Approximate values from a learned model for possibly hypothetical materials (not simulated directly)

At the ML-r²SCAN+rVV10 with HSE06 band edges level, the cubic Al (100)/tetragonal Bi2O2Se (112) interface, lattice match 2 (remark: this method failed a lab check) shows a Schottky barrier Φ_n of -0.64 eV. At the ML-r²SCAN level, CaPtGeO6 (#163) shows a shear modulus of elasticity of 54 GPa. According to ML-r²SCAN, La2RuAgC (#123) has a shear modulus of elasticity of 38.9 GPa. At the ML-HSE level, Na2CrZr2Se6 (#25) shows a predicted bandgap energy of 0.06 eV. According to ML-r²SCAN, dilute-limit Zn incorporation in Zr (#194) has a solution energy relative to the elemental solute of -0.14 eV. At the ML-r²SCAN level, YScPd4Sn2 (R-3m) shows a predicted bandgap energy of 0.00 eV. According to ML-r²SCAN+rVV10, Cs6BeBi2Te (#166) has a formation enthalpy of -0.69 eV atom⁻¹. According to ML-r²SCAN with HSE06 band edges, Si (111) contacted by Lu, with interfacial In (remark: this method failed a lab check) has a Schottky barrier Φ_n of 0.29 eV. According to ML-r²SCAN, Ca63La16Zr21 glass (remark: a learned potential made the glass; the modulus is about 15% above a fully relaxed glass's) has a tensile modulus of 21.5 GPa. According to ML-r²SCAN, the (110) surface of Zr4RhTe4 (I4/m) has an electron work function of 3.63 eV. According to an ML model of the study of a defect (r²SCAN, against HSE06's band edges), interstitial Ne in BaMgO2 (P3121) (remark: further charges may be stable) has a ΔH_f of the defect at E_F = E_VBM + E_g/2 in its most favorable growth limit of 1.11 eV. At the ML model of the study of adsorption in HSE06 (starting from r²SCAN's structures) level, the (010) surface plane of Al3ZnIn3GaPd16 (#25) shows an adsorption energy E_ads of F at the HSE06 level of -0.04 eV. At the ML-r²SCAN level, amorphous Si58Zr39Sr3 oxide (remark: a learned potential made the glass) shows an ε_s of 8.9. According to ML-r²SCAN, an amorphous SiO2/HfO2 stack with an oxide layer whose cations are 50% indium and 50% yttrium at a combined areal density of 3.6×10¹⁴ cm⁻² (remark: a learned potential made the glass; this method failed a lab check; the HfO2 is largely crystalline) has a shift in threshold voltage of -0.263 V. At the ML-r²SCAN level, the (111) surface plane of Sc3WC (#221) shows an electron work function of 3.96 eV. According to ML-HSE, 78.8SiO2-10.9Ta2O5-10.3Al2O3 glass (mol%) (remark: a learned potential made the glass) has a predicted E_g including tail states of 5.03 eV.